Estimated by a model fitted to DFT

Within estimated r2SCAN+rVV10, TlBiS2(10-14) with a ScAl3(110) overlayer (remark: this method failed a lab check: work of separation) is found to have a work of separation (WoS) of 1.67 J m⁻². Within estimated r2SCAN+rVV10, PdAs2(100) with a TiC(100) overlayer is found to have a work of separation (WoS) of 1.61 J m⁻². P4/nmm TaMoN(001) on C2/m TiO(20-1) was studied in estimated r2SCAN+rVV10, where its work of separation (WoS) equals 2.8 J m⁻². Within estimated r2SCAN+rVV10, MgPd(110) with a Ti3AlC(100) overlayer is found to have a work of separation (WoS) of 2.56 J m⁻².